Approximate values from a learned model for real and hypothetical materials

We ran ML-r²SCAN on the Hg impurity in Ni at T = 800 K and found that its segregation free energy at grain boundaries (ΔF_seg) is -0.79 eV.
We ran ML-r²SCAN on Zr in Ag at 900 K and found that its segregation free energy at grain boundaries (ΔF_seg) is -0.12 eV.
When the La impurity in Pd at T = 900 K is calculated with ML-r²SCAN, the segregation free energy at grain boundaries (ΔF_seg) is -0.88 eV.
When Au in Cu at 700 K is calculated with ML-r²SCAN, the segregation free energy at grain boundaries (ΔF_seg) is -0.32 eV.